Machine-learning estimates, not calculations

SiC, +1 state of interstitial Ni, 4H by ML-estimated r2SCAN => diffusion barrier 1.69 eV